Surrogate-model predictions

compound & functional & work of separation [J/m²] \\
\hline
film of F-43m titanium cobalt antimonide (110) on C2/m Gd$_{3}$BiO$_{3}$(100) & ML-r2SCAN+rVV10 & 2.2 \\